Rough figures, taken from calculations and perturbed at random

approximate HSE06 run on hexagonal La2O3, substitutional Ge on the La site next to substitutional N on the O site (remark: the host may rearrange around Ge_La–N_O(-2)) finished: transition level above valence band (0/-2) = 3.14 eV
approximate HSE06 run on alpha-quartz SiO2, C on Si's site next to S on O's site (remark: C_Si–S_O(-2) can rearrange into a lower defect; some electrons of C_Si–S_O(-2) may be the host's own; C_Si–S_O can rearrange into a lower defect; the host may rearrange around C_Si–S_O(-2)) finished: thermodynamic -1/-2 level above the valence band = 7.02 eV